compound; space group; case; method; remark; result
orthorhombic molybdenum mononitride(0 0 1) surface; #62; -; ML-r2SCAN; -; electron work function 4.3 eV
amorphous P₇Se₇₀S₂₃; -; -; ML-r²SCAN+rVV10; a learned potential made the glass; E-modulus 11 GPa
orthorhombic scandium platinum silicide (Sc₆Pt₅Si); #71; -; ML-r2SCAN; -; predicted energy band gap 0.0 eV
trigonal Ca₃LaMg₂C₆P₄; #156; -; ML-r2SCAN; -; bulk elastic modulus 84 GPa
monoclinic tantalum molybdenum nitride (TaMoN₂); #12; (1 0 0) face; ML-r2SCAN; -; electron work function 4.1 eV
amorphous Zr54Mg26Hf20 oxynitride with 13% N; -; -; ML-r2SCAN; a learned potential made the glass; ε(0) 22
TiS/3C-SiC(110); -; -; ML-r2SCAN; -; energy per unit interface area 2.4 J/m²
Pr3Nd9Tm4Zn16O40; P-421m; -; ML-HSE06; 4f levels left out; predicted energy band gap 3.6 eV
LiC(101) (Immm)/BN(0001) (P6₃/mmc) heterojunction; -; -; ML-r²SCAN+rVV10 with HSE06 band edges; -; valence band offset (LiC relative to BN) 0.4 eV
tetragonal BeGe₂B₂O₈; #142; -; ML-r2SCAN; -; electron effective mass 0.5 m_e
orthorhombic lutetium yttrium nitride (Lu₂YN₃); #71; -; ML-r2SCAN; -; electron effective mass 0.21 m_e
triclinic CeB₄Pb₇S₄O₁₂; #2; -; ML-HSEsol; -; ΔHf -1.8 eV atom⁻¹
Zr2MoMn; Cmcm; -; ML-r2SCAN; -; shear modulus 42 GPa
trigonal TlCaIO₆; #149; -; ML-HSE06; -; ΔHf -1.0 eV atom⁻¹
interface between CuPd(110) and Mg-terminated KMgF₃(001); -; -; ML-r²SCAN+rVV10; this method failed a lab check; interfacial cleavage energy 0.6 J/m²
Zn0.4375Cd0.5625Se/Cd0.3125Mg0.6875S on Ge(001); -; -; ML-HSE06+SOC; this method failed a lab check; conduction band offset (Cd₀.₃₁₂₅Mg₀.₆₈₇₅S relative to Zn₀.₄₃₇₅Cd₀.₅₆₂₅Se) 0.6 eV